{"compound": "La9Y3Th8In4N16", "space_group": "P4/mmm", "system": "neutral N vacancy, N-rich", "method": "ML-r2SCAN", "E_f [eV]": 3.47}
{"compound": "La25Ti", "space_group": "#176", "system": "neutral V_{La}, La-rich", "method": "ML-r2SCAN", "E_f [eV]": 1.11}